Machine-learning estimates, not calculations

| crystal | functional | work of separation [J/m²] |
|---|---|---|
| titanium monoboride (101)/Co2FeAl(110) stack | ML-estimated r2SCAN+rVV10 | 4 |
| tetragonal molybdenum dioxide (001)/Co2MnGe(111) stack | ML-estimated r2SCAN+rVV10 | 2.6 |
| fcc cobalt(100)/Nb2B3(010) stack | ML-estimated r2SCAN+rVV10 | 4.3 |
| Nb3B2(100)/LiZn(110) stack | ML-estimated r2SCAN+rVV10 | 2.7 |